formula, space group, method, estimated band gap Eg [eV]
tetragonal LaRu2Sb2, "I4/mmm, No. 139", ML-r2SCAN meta-GGA, 0.00
orthorhombic Pd6CuZn5, "Cmmm, No. 65", ML-r2SCAN meta-GGA, 0.00